Properties predicted by machine learning for materials that may not exist (not calculations).

Crystal & Space group & Method & ε″ (interband, 5 eV) \\
\hline
La$_2$Y$_6$GaP$_4$Rh$_8$Au & C2, No. 5 & ML-r²SCAN & 8.5 \\
LaCuAl5 & P4/mmm & ML-r²SCAN & 6.52 \\
CrCo$_3$MoW$_4$ & P$\bar{6}$m2, No. 187 & ML-r²SCAN & 17.0 \\
Au$_8$GeSi$_2$ & C2/m, No. 12 & ML-r²SCAN & 5.55 \\
Ca$_2$CuZn$_6$ & Amm2, No. 38 & ML-r²SCAN & 4.29 \\
HfIr$_8$ & I4/mmm, No. 139 & ML-r²SCAN & 9.5 \\
Pd$_2$Ni$_4$Au$_5$ & C2/m, No. 12 & ML-r²SCAN & 5.45 \\
Mn$_3$Cu$_2$Be$_{11}$ & Pm$\bar{3}$m, No. 221 & ML-r²SCAN & 8.11 \\
Y3CaAu2 & P4/mmm & ML-r²SCAN & 5.70 \\
CaGa$_3$Cu$_4$ & P4/mmm, No. 123 & ML-r²SCAN & 6.08 \\
Ti3Rh4Hf & R-3m & ML-r²SCAN & 12.8 \\
ZrPaMn$_2$Fe$_6$Rh$_4$ & P4/mmm, No. 123 & ML-r²SCAN & 9.5 \\
TbScAu2 & Amm2 & ML-r²SCAN & 7.15 \\
LaBi3Ga4 & R-3m & ML-r²SCAN & 6.12 \\
Dy$_2$VZnSnRu & P3m1, No. 156 & ML-r²SCAN & 7.69 \\
Ta$_2$Zn$_3$Si$_6$ & Cmcm, No. 63 & ML-r²SCAN & 14.7 \\
Y$_6$In$_5$Ag & Cmmm, No. 65 & ML-r²SCAN & 5.78 \\
Hf$_2$NbSn & P4/mmm, No. 123 & ML-r²SCAN & 11.2 \\
ZnAlMo & P$\bar{3}$m1, No. 164 & ML-r²SCAN & 12.6 \\
Mg$_5$Pd$_4$Sn & P4/mmm, No. 123 & ML-r²SCAN & 3.91 \\
Mg$_2$AgIn$_3$ & P3, No. 143 & ML-r²SCAN & 1.39 \\
Na$_2$Pd$_3$Pt$_3$GeSi$_3$ & Pm, No. 6 & ML-r²SCAN & 6.29 \\
NiPdAu$_{14}$ & P6$_3$/mmc, No. 194 & ML-r²SCAN & 4.97 \\
Sc$_8$AsP$_3$B$_4$ & R$\bar{3}$m, No. 166 & ML-r²SCAN & 8.47 \\